Properties predicted by machine learning for possibly hypothetical materials (not calculations)

[ML-r2SCAN+rVV10] hexagonal Ba2ZnGa3CoCu3 in P-62m: estimated band gap = 0.00 eV
[ML-HSE06] orthorhombic RbTi2N3 (rubidium titanium nitride) in Cmc21, N-site vacancy (VN) (remark: further charges may be stable): transition level above valence band (+1/0) = 2.33 eV